Approximate values from a learned model (not calculations)

ML-HSE06 run on MnGa₂GeO₇ (C2/c) finished: estimated band gap = 3.2 eV
ML-GW (G0W0@HSE06) run on SrCuGaS₃ (Pnma) finished: estimated band gap = 2.4 eV
ML-HSE06 run on Ba₃CrV₂O₉ (P-3m1) finished: estimated band gap = 0.6 eV
ML-HSE06 run on Cs4SiI3 (I-43m) finished: estimated band gap = 2.2 eV
ML-HSE06 run on Cs₂KLaCl₆ (P2₁/c) finished: estimated band gap = 6.8 eV
ML-HSE06 run on C24H22Mn3N28 (C2) finished: estimated band gap = 2.4 eV
ML-HSE06 run on K₂BaCdBiSb (P2) finished: estimated band gap = 0.7 eV
ML-HSE06 run on Tl₃SrZrTe₄I (P4₁) finished: estimated band gap = 1.6 eV
ML-HSE06 run on Cu3Ga3Ge5P8S4 (C2) finished: estimated band gap = 1.5 eV
ML-HSE06 run on SrPdO3 (Cmcm) finished: estimated band gap = 2.2 eV
ML-G0W0 with spin-orbit coupling run on K₂LiVCu₄Se₄S₂ (P-1) finished: estimated band gap = 1.6 eV
ML-HSE06 run on ThCu₂SbAs (P-3m1) finished: estimated band gap = 0.1 eV
ML-HSE06 run on ZrAg4SnGeTe6 (P-1) finished: estimated band gap = 0.9 eV
ML-GW (G0W0@r²SCAN) run on C₁₈H₁₆N₂O₂S₂ (P-1) finished: estimated band gap = 4.4 eV
ML-HSE06 run on Rb₃Pu₄Np₂Tl₃Se₁₂ (P2₁) finished: estimated band gap = 1.7 eV
ML-HSE06 run on Na2S3 (Cmcm) finished: estimated band gap = 2.0 eV
ML-HSE06 run on Cs₂AgCuCl₄ (Fddd) finished: estimated band gap = 3.6 eV
ML-HSE06 run on KThAsSe (R3m) finished: estimated band gap = 2.1 eV
ML-HSE06 run on LiV₇Cu₈O₁₆ (Cm) finished: estimated band gap = 1.2 eV
ML-HSE06 run on Ag₈TiS₆ (Pmn2₁) finished: estimated band gap = 1.6 eV
ML-HSE06 run on Al₂CrN₃ (Immm) finished: estimated band gap = 2.5 eV
ML-DD-r²SCANH with spin-orbit coupling run on KNaPbO₃ (P-1) finished: estimated band gap = 3.8 eV
ML-HSE06 run on Lu₂MgGeO₆ (P2₁/c) finished: estimated band gap = 6.4 eV
ML-HSE06+D3 run on Ge(CH₅PO₃Cl₂)₃(HPO₃)(ClH₂)₂ (P1) finished: estimated band gap = 5.8 eV